* Ca3Y3AmAl3CuGe5 (space group Amm2): ML-DFT-r2SCAN optical absorption per unit volume of a small spherical particle in water between 700 and 1350 nm 4.74 μm²/μm³
* ThRb2F6 (space group P-62m, hexagonal): ML-DFT-r2SCAN vibrational Helmholtz energy A$_{vib}$ at 298 K -11 meV per atom